Predictions of a model fitted to DFT.

H3Al3C5 (Cm)
functional: ML-DFT-r2SCAN
energy of formation: -0.06 eV/atom

K2YAuO6 (Fm-3m)
functional: ML-DFT-r2SCAN
energy of formation: -1.48 eV/atom

Pr2Co5Sn2Ge7 (C2/m)
functional: ML-DFT-r2SCAN
energy of formation: -0.28 eV/atom

Rb2Cr4O13 (P21/c)
functional: ML-DFT-r2SCAN
energy of formation: -1.86 eV/atom

Nb2As29Pd7 (P21/c)
functional: ML-DFT-r2SCAN
energy of formation: -0.24 eV/atom

Li3Zr12O8N8 (R-3m)
functional: ML-DFT-r2SCAN
energy of formation: -2.46 eV/atom

Pt3SnO8 (P2/m)
functional: ML-DFT-r2SCAN
energy of formation: -0.88 eV/atom

Cs4GeS4 (P42/nmc)
functional: ML-r²SCAN+rVV10
energy of formation: -1.28 eV/atom

AgNb2S4 (P3m1)
functional: ML-r²SCAN+rVV10
energy of formation: -1.07 eV/atom

FrGaGe (P-6m2)
functional: ML-DFT-r2SCAN
energy of formation: -0.23 eV/atom

BaRa3La8Be4O20 (I4/mcm)
functional: ML-DFT-HSE06
energy of formation: -3.14 eV/atom

LaMoO3 (R-3c)
functional: ML-r²SCAN+U
energy of formation: -2.94 eV/atom

Ba2PdAg2 (C2/m)
functional: ML-DFT-r2SCAN
energy of formation: -0.38 eV/atom

ScNbO3 (Cmc21)
functional: ML-DFT-r2SCAN
energy of formation: -3.22 eV/atom

SrSc2O2 (P21)
functional: ML-DFT-r2SCAN
energy of formation: -2.54 eV/atom

CaYCuGa (F-43m)
functional: ML-DFT-r2SCAN
energy of formation: -0.34 eV/atom

CsZnPH4Br4 (Pnma)
functional: ML-DFT-r2SCAN
energy of formation: -0.81 eV/atom

La3Ir3Ga2 (Cmcm)
functional: ML-DFT-r2SCAN
energy of formation: -0.82 eV/atom

AuPt12Zn3 (P4/mmm)
functional: ML-DFT-r2SCAN
energy of formation: -0.26 eV/atom

ordered Ta2.5Nb2.5W (C2/m)
functional: ML-DFT-r2SCAN
energy of formation: -0.01 eV/atom

Pd2Pt3Sn8 (P2/m)
functional: ML-DFT-r2SCAN
energy of formation: -0.43 eV/atom

Ga5TeS5 (C2/m)
functional: ML-DFT-r2SCAN
energy of formation: -0.60 eV/atom

Ti2VW (Fm-3m)
functional: ML-DFT-r2SCAN
energy of formation: 0.03 eV/atom

ordered Ba0.25Ca0.75La2 (P-31m)
functional: ML-DFT-r2SCAN
energy of formation: 0.04 eV/atom